Calculated results with some random noise added

compound, symmetry, system, functional, remark, result
monoclinic ZrO2, P21/c, C on the O sublattice with Ge on the Zr sublattice as its nearest neighbour, approximate HSE06, -, binding energy (Fermi level at mid-gap) 2.46 eV
α-Al2O3, R-3c, nearest-neighbour pair of the C_O substitutional defect and Mg on the Al sublattice, approximate HSE06, the host may rearrange around C_O–Mg_Al(+3); C_O(+4) may not be converged, binding energy (positive if they attract) (C_O(+4) + Mg_Al(-1) → C_O–Mg_Al(+3)) 1.89 eV
monoclinic HfO2, P21/c, Si on the Hf sublattice with Lu on the Hf sublattice as its nearest neighbour, approximate HSE06, -, energy gain upon Lu_Hf(-1) + Si_Hf(+1) → Lu_Hf–Si_Hf(0) 0.54 eV
β-Ga2O3, -, one Ge atom in place of a host Ga atom in the first coordination shell of a single Fe atom replacing Ga, approximate HSE06, -, binding energy (positive if they attract) (Fermi level at the conduction band's bottom) 0.34 eV
3C-SiC, -, N_C substitution beside boron on the carbon site, approximate HSE06, -, neutral-state association energy 2.84 eV
wurtzite GaN, -, As on N's site next to P on N's site, approximate HSE06, -, pair binding energy for a Fermi level at the conduction band's bottom -0.14 eV